Estimated by a model fitted to DFT

At the ML-estimated r²SCAN level, vacancy-mediated I diffusion on the Si sublattice in SiC (P6₃mc, No. 186) (4H, 3+ charge state) shows a migration barrier of 6.04 eV.

According to ML-predicted r²SCAN, Pd migration by the interstitial mechanism in ZnSe (F-43m) (zinc-blende, charge +2) has a migration barrier of 0.53 eV.

According to ML-predicted HSE06, As migration by the vacancy mechanism in In2O3 (Ia-3) (bixbyite, on O's site, paired with a vacancy of O, charge +1) has a migration barrier of 2.35 eV.

At the ML-estimated HSE06 level, interstitial As diffusion in ZrO₂ (P2₁/c, No. 14) (monoclinic, 3+ charge state) shows a migration barrier of 3.04 eV.